crystal, space group, case, method, remark, result
Sc6Cu5Al, Cmmm, -, ML-r2SCAN, -, ħω_p 3.81 eV
amorphous Ga12Ge48Se4S36 (at.%), -, -, ML-r2SCAN+D3, a learned potential made the glass, predicted Eg (without band tails) 1.46 eV
Cd (0001)/monolayer ZrNCl, -, -, ML-r2SCAN+rVV10, -, unrelaxed W_sep 0.36 J/m²
WOAl2, P4mm, -, ML-r2SCAN, -, formation energy per atom -1.11 eV per atom
amorphous (ZrO2)0.491(Bi2O3)0.227(TiO2)0.282, -, -, ML-r2SCAN with HSE06's shift, a learned potential made the glass; this method failed a lab check, predicted E_Tauc 3.76 eV
BaOF, C2/m, "(20-3) face, from the bulk band edges", ML-r2SCAN+U, -, E_vac − E_VBM 4.69 eV
CsCuF3, Pm-3m, -, ML-HSE06, -, high-frequency dielectric constant 2.70
K2GeO2, P-1, -, ML-r2SCAN, -, effective mass of holes 2.25 mₑ
Sc3SiSb, P4/nmm, "(Sb_Si + Si_Sb) defect complex, charge: 0", ML-r2SCAN+rVV10, -, formation energy of a close antisite pair 0.84 eV
"amorphous GeO2–HfO2–TiO2–TeO2 (81 mol% GeO2, 9 mol% HfO2, 6 mol% TiO2, 4 mol% TeO2)", -, -, ML-r2SCAN with HSE06's shift, a learned potential made the glass; this method failed a lab check, predicted E_Tauc 4.84 eV
LaY0.75Sc0.25O3/BiIn0.75Sc0.25O3 interface on a (001) SrHfO3 substrate, -, -, an ML model of a dielectric-dependent hybrid+SOC, this method failed a lab check, conduction band step from the first layer to the second layer -2.34 eV
Sc4NiGe3, Pmm2, -, ML-r2SCAN, -, predicted band gap 0.00 eV